A fitted model's guesses for known or invented materials (not calculations):

ML-r²SCAN gives ScAsS4 [C2/c] a predicted energy gap of 1.52 eV.
ML-r2SCAN+rVV10 predicts that ordered In0.5Al1.5S3 [I4_1/amd] has a predicted energy gap of 1.89 eV.
ML-r²SCAN predicts that K2Rb2Sb2O5 [Cm] has a predicted energy gap of 3.35 eV.
ML-r²SCAN gives IrTa2Hf2 [I4/mmm] a predicted energy gap of 0.00 eV.